- CdMnIO6 in P-31c, No. 163: ML-r²SCAN estimated energy gap 0.34 eV
- Zn2Al2O5 in P63/mmc: ML-r²SCAN m_e* 0.36 m_e
- amorphous Sb14Te60Se26: ML-r2SCAN+rVV10 (remark: a learned potential made the glass) ΔE_f 0.04 eV/atom
- K2Li3YRuO5 in C2/m, No. 12: ML-r²SCAN hole effective mass 8.6 m_e
- SrCaBr2F2 in P4mm, No. 99: ML-r2SCAN+rVV10 hole effective mass 2.23 m_e
- GaN/MgZnO (Mg fraction 0.375), strained to Cd0.1875Zn0.8125O (10−10): ML-HSE06 with spin–orbit coupling (remark: this method failed a lab check) conduction-band edge of Mg0.375Zn0.625O above that of GaN 0.22 eV
- Dy3FeInS7 in P63, No. 173, T = 300 K: ML-r²SCAN lattice thermal conductivity without isotope scattering 0.78 W/m·K
- scandium oxychloride in Pmmn, No. 59, O monovacancy, under the most favorable growth conditions for the defect: ML-r2SCAN+rVV10 with HSE06 band edges (remark: further charges may be stable) midgap formation energy -0.36 eV